Approximate values: calculated results with some random noise added.

Our approximate HSE06 estimate of the 3D migration barrier for Au(i) migration in AlAs (F-43m, zinc-blende, charge state -1) is about 0.55 eV.
If you need the migration energy (Em) parallel to [1 1 0] for S(i) migration in BeO (P63mc, wurtzite, charge state +2), approximate HSE06 gives about 0.5 eV.
Using approximate HSE06, we find that the migration energy (Em) parallel to [1 -1 0] for Ru(i) migration in SnO2 (P42/mnm, rutile, charge state +3, unpaired electrons: 1) (remark: r2SCAN's barrier changed by -0.32 eV from the smaller supercell to the larger, so it may not be converged in the cell's size; If the spin changes on the way, to 3 unpaired electrons, the barrier in r2SCAN could be as low as 1.95 eV; If the spin changes on the way, to 3 unpaired electrons, the barrier in HSE06 could be as low as 2.03 eV) is 2.40 eV.
Method: approximate HSE06; property: migration barrier in the (0 0 1) plane; structure: Co migration by the interstitial mechanism in GaN (P63mc, wurtzite, charge +1, unpaired electrons: 2); value: 0.97 eV.
Property: migration energy (Em) parallel to [0 0 1]; system: H(i) migration in AlN (P63mc, wurtzite, charge state -1); approximate HSE06 value: 1.9 eV.
For Ge(i) migration in ZrSiO4 (I41/amd, zircon-type, charge state 0), the migration energy (Em) parallel to [0 0 1] at the approximate HSE06 level of theory is 0.4 eV.
Modelling S migration by the vacancy mechanism in ZrSiO4 (I41/amd, zircon-type, on O's site, paired with a vacancy of O, charge 0) (remark: At the highest saddle the closed shell isn't the lowest electronic state) with approximate HSE06, one finds that the 3D migration barrier is about 4.6 eV.
The value we adopt for the approximate r2SCAN 3D migration barrier of Pd(i) migration in LaAlO3 (R-3c, rhombohedral, charge state 0) is 0.54 eV.
